According to ML-r2SCAN+rVV10 with HSE06 band edges, the HfRu (100)/BaGeO₃ (001) interface, fit 2 (remark: this method failed a lab check) has a barrier height ΦBn of 0.33 eV.
According to ML-r2SCAN+rVV10 with HSE06 band edges, the Pd₂Ge (101̄0)/La₂SiO₅ (101̄) interface (remark: this method failed a lab check) has a barrier height ΦBn of 2.93 eV.